Predictions of a model fitted to DFT for known or invented materials.

According to ML-r2SCAN meta-GGA, the (010) surface of K6CaSiSe6 (space group Pmmm) has a specific surface energy of 0.3 J m-2.